Estimates from a network trained on simulations for materials that may not exist.

[ML-hybrid DFT (HSE06)] Ga3FeCo4O12 (space group P-1): predicted band gap Eg = 3.24 eV
[ML-hybrid DFT (HSE06)] Ca2BN2Br (space group C2/c): predicted band gap Eg = 4.26 eV
[ML-hybrid DFT (HSE06)] ordered CuGa0.5Al0.5O2 (space group Ccce): predicted band gap Eg = 2.84 eV
[ML-hybrid DFT (HSE06)] ZnSrF5 (space group C2/c): predicted band gap Eg = 1.07 eV
[ML-hybrid DFT (HSE06)] Sb2Te2S (space group R-3m): predicted band gap Eg = 0.40 eV
[ML-hybrid DFT (HSE06)] Ni2CaSb2 (space group P4/nmm): predicted band gap Eg = 0.00 eV
[ML-DD-r²SCANH with spin-orbit coupling] ordered Mg0.4Cd0.6Se (space group Cmc2_1): predicted band gap Eg = 2.84 eV
[ML-hybrid DFT (HSE06)] Cs2SrPuCd4S8 (space group R32): predicted band gap Eg = 1.82 eV
[an ML model of an optimally tuned hybrid with spin-orbit coupling] La2MgMoRuO9 (space group P-1): predicted band gap Eg = 2.08 eV
[ML-GW (G₀W₀@r²SCAN)] ZrCa6Te8 (space group Fm-3m): predicted band gap Eg = 2.22 eV
[ML-hybrid DFT (HSE06)] WNb9Ta5Ba2O32 (space group P1): predicted band gap Eg = 0.95 eV
[ML-hybrid DFT (HSE06)] ZrY3K3Se8 (space group R-3m): predicted band gap Eg = 2.27 eV
[ML-DD-RSH-CAM with spin-orbit coupling] In2CdBeB2Se8 (space group P1): predicted band gap Eg = 2.77 eV
[ML-hybrid DFT (HSE06)] WZn3O6 (space group Pa-3): predicted band gap Eg = 4.04 eV
[ML-hybrid DFT (HSE06)] (VH3OH)C3H2O2V9 (space group P1): predicted band gap Eg = 0.06 eV
[ML-hybrid DFT (HSE06)] Ru4Cu3LaSe12 (space group Im-3): predicted band gap Eg = 0.00 eV
[ML-hybrid DFT (HSE06)] Ba2Y3Ti2InO12 (space group P21): predicted band gap Eg = 4.59 eV
[ML-hybrid DFT (HSE06)] MgCaSb (space group C2/m): predicted band gap Eg = 0.27 eV
[ML-hybrid DFT (HSE06)] Al2GeSiTe6 (space group P-31m): predicted band gap Eg = 0.93 eV
[ML-hybrid DFT (HSE06)] InV2O6 (space group P-1): predicted band gap Eg = 2.23 eV
[ML-hybrid DFT (HSE06)] Mn4La3CaO10 (space group Pc): predicted band gap Eg = 1.36 eV
[ML-evGW0] Cu2GeTeS2 (space group Cc): predicted band gap Eg = 0.64 eV
[ML-hybrid DFT (HSE06)] Ca11Hf2ZnGa7 (space group Fm-3m): predicted band gap Eg = 0.00 eV
[ML-hybrid DFT (HSE06)] Na2Fe(CN)4·3H2O (space group P-1): predicted band gap Eg = 5.13 eV
[ML-hybrid DFT (HSE06)] In2NaK4FrNHS5 (space group P1): predicted band gap Eg = 3.06 eV
[ML-hybrid DFT (HSE06)] AmNaF4 (space group I4_1/a): predicted band gap Eg = 4.18 eV
[ML-hybrid DFT (HSE06)] SnZrCa6Se12 (space group P-42_1m): predicted band gap Eg = 1.20 eV
[ML-hybrid DFT (HSE06)] GaCoRuAl (space group F-43m): predicted band gap Eg = 0.00 eV
[ML-hybrid DFT (HSE06)] Ba3In2Te4 (space group P-3m1): predicted band gap Eg = 1.26 eV
[ML-HSE06 with spin-orbit coupling] ThS2 (space group P-62m): predicted band gap Eg = 1.22 eV
[ML-hybrid DFT (HSE06)] RuAlO3 (space group P2_12_12): predicted band gap Eg = 1.71 eV
[ML-GW (G₀W₀@r²SCAN)] Ca3N2Ge3O12 (space group Ia-3d): predicted band gap Eg = 5.43 eV